Surrogate-model predictions

formula & case & theory & remark & result \\
\hline
4H-CSi & B$_{C}$-Al$_{C}$ associate & ML-estimated HSE06 & shallow levels aren't counted & (1-/2-) thermodynamic transition level above the valence band edge 2.27 eV \\
ferroelectric orthorhombic HfO$_2$ & Zr$_{Hf}$-Na$_{Hf}$ associate & ML-predicted HSE06 & - & pair binding energy (isolated defects minus complex) for Na$_{Hf}$′ + Zr$_{Hf}^{×}$ -> (Na$_{Hf}$–Zr$_{Hf}$)′ 0.06 eV \\